Surrogate-model predictions (not simulated directly).

[ML-r2SCAN] Ca2O4Si (space group Pbam, #55): vib. free energy (200 K) = 68.4 meV per atom
[ML-r2SCAN] ZnSi (space group Pnma): vib. free energy (200 K) = 18.7 meV per atom
[ML-r2SCAN+rVV10] Cu2Rb2S3Se3Te2 (space group Pm, #6): vib. free energy (200 K) = -10.6 meV per atom
[ML-r2SCAN] Sr2ZnN2 (space group I4/mmm): vib. free energy (200 K) = 27.0 meV per atom
[ML-r2SCAN] MgO11Sr4Zr3 (space group R-3c, #167): vib. free energy (200 K) = 41.5 meV per atom
[ML-r2SCAN] Mg2ScPN4 (space group Pmn21): vib. free energy (200 K) = 84.1 meV per atom
[ML-r2SCAN] MgAl3RhS7 (space group R3): vib. free energy (200 K) = 38.0 meV per atom
[ML-r2SCAN+U] Cd2S8W3 (space group P-1, #2): vib. free energy (200 K) = 25.4 meV per atom